Compound; Space group; Method; Result
single-layer arsenene/HfTe2; -; ML-r2SCAN+rVV10; unrelaxed work of separation 0.2 J/m²
K2Li4MgSi3Te10; Pc; ML-r2SCAN+rVV10; energy of formation -0.7 eV per atom